Properties predicted by machine learning for known or invented materials (not calculations).

We ran ML-r²SCAN+rVV10 on MgSb in Pm-3m and found that its root-mean-square Fermi velocity is 13.3 ×10⁵ m/s. We ran ML-DFT-r2SCAN on SrFeMo6Pt in C2/m and found that its root-mean-square Fermi velocity is 2.60 ×10⁵ m/s. We ran ML-DFT-r2SCAN on AgCr2Se4 in Fd-3m and found that its root-mean-square Fermi velocity is 3.39 ×10⁵ m/s. When TiRu2Ga3 in P4/mmm is calculated with ML-DFT-r2SCAN, the root-mean-square Fermi velocity is 4.68 ×10⁵ m/s. We ran ML-DFT-r2SCAN on Ti5Ge3N in P6_3/mcm and found that its root-mean-square Fermi velocity is 2.60 ×10⁵ m/s. When Fe6Ni3PtRh6Au2 in R3m is calculated with ML-DFT-r2SCAN, the root-mean-square Fermi velocity is 4.65 ×10⁵ m/s. When Cr4Ga3Ni6As9 in Pmn2_1 is calculated with ML-DFT-r2SCAN, the root-mean-square Fermi velocity is 3.22 ×10⁵ m/s. We ran ML-DFT-r2SCAN on Mg4Pd3Pt in R-3m and found that its root-mean-square Fermi velocity is 8.6 ×10⁵ m/s. We ran ML-DFT-r2SCAN on MgRu2Si in Fm-3m and found that its root-mean-square Fermi velocity is 5.75 ×10⁵ m/s. When TiPt6Sn in P4/mmm is calculated with ML-DFT-r2SCAN, the root-mean-square Fermi velocity is 3.39 ×10⁵ m/s. When Nb6CrSn in Pm-3 is calculated with ML-DFT-r2SCAN, the root-mean-square Fermi velocity is 3.07 ×10⁵ m/s. When HfTi2N in P6_3/mmc is calculated with ML-DFT-r2SCAN, the root-mean-square Fermi velocity is 2.88 ×10⁵ m/s. When Sr3RhSn3 in C2/m is calculated with ML-DFT-r2SCAN, the root-mean-square Fermi velocity is 3.91 ×10⁵ m/s. We ran ML-DFT-r2SCAN on Mg6InGa6 in Immm and found that its root-mean-square Fermi velocity is 10.0 ×10⁵ m/s. When YCo2In3 in Cmcm is calculated with ML-DFT-r2SCAN, the root-mean-square Fermi velocity is 2.47 ×10⁵ m/s. We ran ML-DFT-r2SCAN on VCr3Ru2CN in P-4m2 and found that its root-mean-square Fermi velocity is 2.66 ×10⁵ m/s. When CuSb2As4Ru in Pm is calculated with ML-DFT-r2SCAN, the root-mean-square Fermi velocity is 4.78 ×10⁵ m/s. We ran ML-DFT-r2SCAN on Pt5Be3 in P4/mmm and found that its root-mean-square Fermi velocity is 8.2 ×10⁵ m/s. We ran ML-DFT-r2SCAN on AlTl4Cu2Au6S7 in P6/mmm and found that its root-mean-square Fermi velocity is 3.84 ×10⁵ m/s. We ran ML-DFT-r2SCAN on Pt2SnSb in Pmmn and found that its root-mean-square Fermi velocity is 8.4 ×10⁵ m/s. We ran ML-DFT-r2SCAN on Y5Cu4Au in P4/mmm and found that its root-mean-square Fermi velocity is 5.89 ×10⁵ m/s. We ran ML-DFT-r2SCAN on Zr4Ag3Ga in Pmm2 and found that its root-mean-square Fermi velocity is 2.76 ×10⁵ m/s. When Ti3Ag2In3 in Immm is calculated with ML-DFT-r2SCAN, the root-mean-square Fermi velocity is 3.06 ×10⁵ m/s. We ran ML-DFT-r2SCAN on Ba4AuSn in C2/c and found that its root-mean-square Fermi velocity is 2.38 ×10⁵ m/s. We ran ML-DFT-r2SCAN on FeCo4Ni3 in R-3m and found that its root-mean-square Fermi velocity is 4.46 ×10⁵ m/s. When Y12AuGa3 in Pmmm is calculated with ML-DFT-r2SCAN, the root-mean-square Fermi velocity is 2.00 ×10⁵ m/s. We ran ML-DFT-r2SCAN on carbon ditelluride in Pa-3 and found that its root-mean-square Fermi velocity is 2.61 ×10⁵ m/s. When Lu4Bi3 in I-43d is calculated with ML-DFT-r2SCAN, the root-mean-square Fermi velocity is 2.54 ×10⁵ m/s. When Ag4Au2InAs in P-6m2 is calculated with ML-DFT-r2SCAN, the root-mean-square Fermi velocity is 9.0 ×10⁵ m/s. When La5NS4 in Pmm2 is calculated with ML-DFT-r2SCAN, the root-mean-square Fermi velocity is 5.52 ×10⁵ m/s. We ran ML-DFT-r2SCAN on Y8CuGe5 in I-4 and found that its root-mean-square Fermi velocity is 1.88 ×10⁵ m/s. We ran ML-DFT-r2SCAN on Zn2Ga4Ir6Pd2Pt in P3m1 and found that its root-mean-square Fermi velocity is 5.65 ×10⁵ m/s.